Estimated by a model fitted to DFT

Cu(110)/NiB(010) by ML-predicted r2SCAN+rVV10 → work of separation per unit area 2.92 J m-2
ZrOS(110)/PbS(110) by ML-predicted r2SCAN+rVV10 → work of separation per unit area 1.03 J m-2
Im-3m W(110) on R-3m LiPb(10-11) by ML-predicted r2SCAN+rVV10 → work of separation per unit area 2.26 J m-2
Pt3Ge2(100)/SnTe(111) by ML-predicted r2SCAN+rVV10 (remark: this method failed a lab check: work of separation) → work of separation per unit area 1.34 J m-2